In place of calculations or measurements, all entries below give a machine-learned model's estimate of what the named method would yield. Some random noise has been added.

The predicted bulk-to-interface transfer energy (dopant energy at the best interface site minus that in the semiconductor) for an extra Na atom between lattice sites sitting between the RhSi film and the Ge(110) surface (remark: an idealized interface), using ML-r2SCAN, is -1.1 eV.
What does ML-r2SCAN give for the bulk-to-interface segregation energy of Sb substituting for Si at the interface of WB on Si(001) (remark: an idealized interface)? about -0.9 eV.
The ML-r2SCAN interface segregation energy (lowest-energy interface site minus semiconductor bulk site) for P substituting for Si at the interface of WB on Si(001) (remark: an idealized interface) is -1.0 eV.
For the segregation energy (energy change on moving the dopant from inside the semiconductor to its most stable interface site) of an interface between Pd3B (relaxed from COD 1511295) and Si(001) containing Zn on the Si sublattice (remark: an idealized interface), ML-r2SCAN yields -2.2 eV.
As for one F atom in an interstitial position at an interface site in the Ni3Si/Ge(110) stack (remark: an idealized interface), the minimum segregation energy (interface minus semiconductor interior, at the most favourable site) with ML-r2SCAN comes out at -0.5 eV.
The ML-r2SCAN prediction for the segregation energy (final minus initial energy as the dopant leaves the semiconductor interior for the best interface site) of one Li atom in an interstitial position at the Ge(001) face beneath a layer of a-TiZrO4 (remark: an idealized interface; a learned potential made the glass) is -2.54 eV.
